Estimates, from a fitted model

For each compound: ML-estimated electrical resistivity [μΩ cm]; ML-estimated compression modulus [GPa]
hexagonal Ca$_{3}$NaN (P6$_{3}$/mmc) 34 28.4
Ga$_{3}$In$_{2}$ 16 50
Lu0.97Y0.03 69 47.8
orthorhombic CePtIn$_{3.9}$Zn$_{0.1}$ (Cmcm) 40 77
NbCe$_{2}$ 100 44.4
P4/nmm Mn2Y5In9 61 69
Im-3 PrFe4As11.95Sb0.05 320 123
platinum diboride 45 274
hexagonal ZrSb (P6$_{3}$/mmc) 120 93
Cu4Sn13S3 34 64
Rh1.08Ge0.54Si0.46 110 184
CoPAl4 47 113
Al2Cr3B 76 168
NdSi2Fe2 80 116
Sn$_{3}$Co$_{4}$LaP$_{9}$ 170 127
Ni$_{2}$AgK 28 45.2
PbCo$_{3}$ 50 136
Na1.74Cu0.06Mo6Se6 120 40.4
BNi$_{4}$Pr 29 154
Y3Co11B4 60 176
Pd$_{2}$Mn$_{4}$O 140 116
Ni7S8 90 107
AlW$_{3}$ 32 271
cubic Sn$_{2}$In (Pa$\bar{3}$) 23 45.5
MgGeAu 17 92
Ni$_{4}$Cr$_{0.1}$Mo$_{0.9}$ 52 223
DyPdSi 71 120
Ti$_{2}$KO$_{2}$ 90 92
YRuZn 67 110
tetragonal InPMg$_{5}$ (P4/mmm) 20 45.3
NiEu$_{2}$Se$_{4}$ 500 61
YP2Ru4 100 202